Estimates, from a fitted model

Columns: ML-estimated band gap energy [eV]; ML-estimated bulk modulus [GPa]; ML-estimated Debye temperature [K]; ML-estimated temperature of fusion [K]
Sn0.86Ba0.14S: 1.36 34 221 1069
Cr6ZnAl2S13: 1.62 100 397 1613
Cd0.9BiNi0.1BrO2: 2.71 52 201 1129
NaSb3PbS6: 1.56 29 198 845
monoclinic FeBr2O6 (space group P2_1): 2.58 27 252 592
cubic Be0.97Sr0.03S (space group F-43m): 4.18 100 650 2281
HgFe2S4: 0.80 43 219 1090
GaP0.87Bi0.13: 1.31 80 364 1287